Machine-learning estimates, not calculations

cubic titanium carbide (100)/tetragonal Mn₂Au(110) by ML-r2SCAN+rVV10 -> work of interfacial separation 2.31 J/m²
tetragonal copper aluminum disulfide (110)/cubic gallium phosphide (110) by ML-r2SCAN+rVV10 -> work of interfacial separation 1.6 J/m²
cubic scandium trialuminide (110)/rhombohedral trinickel diselenide (11-20) by ML-r2SCAN+rVV10 -> work of interfacial separation 3.62 J/m²
hexagonal carbon(0001)/C40 niobium digermanide (0001) by ML-r2SCAN+rVV10 -> work of interfacial separation 0.55 J/m²
cubic Ta₃Al₂C(100)/monoclinic scandium tantalate (010) by ML-r2SCAN+rVV10 (remark: this method failed a lab check: work of separation) -> work of interfacial separation 1.86 J/m²
Im-3m W(110) on Fm-3m NaF(100) by ML-r2SCAN+rVV10 (remark: this method failed a lab check: work of separation) -> work of interfacial separation 0.33 J/m²
Pm-3m TmTl(110) on R-3m KPrO2(10-14) by ML-r2SCAN+rVV10 (remark: this method failed a lab check: work of separation) -> work of interfacial separation 0.92 J/m²
P4/mmm FePt(101) on F-43m AlP(100) by ML-r2SCAN+rVV10 (remark: this method failed a lab check: work of separation) -> work of interfacial separation 2.12 J/m²
cubic ZrRh₃(110)/rhombohedral Ba₃As₂O₈(01-12) by ML-r2SCAN+rVV10 (remark: this method failed a lab check: work of separation) -> work of interfacial separation 1.58 J/m²
monoclinic tantalum ditelluride (20-1)/tetragonal barium orthoplumbate (112) by ML-r2SCAN+rVV10 (remark: this method failed a lab check: work of separation) -> work of interfacial separation 0.41 J/m²
Fm-3m HoAs(100) on R-3m RbPrSe2(10-14) by ML-r2SCAN+rVV10 (remark: this method failed a lab check: work of separation) -> work of interfacial separation 0.71 J/m²
Pnma TiSi(110) on F-43m BAs(110) by ML-r2SCAN+rVV10 (remark: this method failed a lab check: work of separation) -> work of interfacial separation 1.6 J/m²
fcc copper(100)/cubic strontium telluride (100) by ML-r2SCAN+rVV10 (remark: this method failed a lab check: work of separation) -> work of interfacial separation 1 J/m²
hexagonal palladium monotelluride (0001)/tetragonal barium trisulfide (001) by ML-r2SCAN+rVV10 (remark: this method failed a lab check: work of separation) -> work of interfacial separation 0.93 J/m²
P-3m1 Ni2In3(10-10) on P-3m1 BaMg2As2(0001) by ML-r2SCAN+rVV10 (remark: this method failed a lab check: work of separation) -> work of interfacial separation 1.36 J/m²
trigonal magnesium iodide (0001)/rhombohedral neodymium aluminate (10-11) by ML-r2SCAN+rVV10 -> work of interfacial separation 0.31 J/m²
cubic yttrium dihydride (111)/tetragonal cobalt distannide (101) by ML-r2SCAN+rVV10 -> work of interfacial separation 1.42 J/m²
P213 CoSi(110) on I-42m Cu2CdSiTe4(110) by ML-r2SCAN+rVV10 (remark: this method failed a lab check: work of separation) -> work of interfacial separation 1.42 J/m²
hexagonal pentatitanium trisilicide (0001)/rhombohedral diyttrium carbide (0001) by ML-r2SCAN+rVV10 -> work of interfacial separation 2.66 J/m²
fcc gold(111)/tetragonal Sr₂Nb₅O₉(001) by ML-r2SCAN+rVV10 -> work of interfacial separation 1.63 J/m²
cubic lanthanum phosphide (100)/trigonal beryllium fluoride (01-11) by ML-r2SCAN+rVV10 -> work of interfacial separation 0.92 J/m²
hexagonal tantalum diboride (10-11)/rock-salt thorium monoselenide (100) by ML-r2SCAN+rVV10 -> work of interfacial separation 2.01 J/m²
orthorhombic Cu₂SnTe₃(121)/tetragonal titanium trialuminide (112) by ML-r2SCAN+rVV10 -> work of interfacial separation 1.48 J/m²
orthorhombic Cu₂SnTe₃(010)/A15 Nb₃Au(110) by ML-r2SCAN+rVV10 -> work of interfacial separation 2.66 J/m²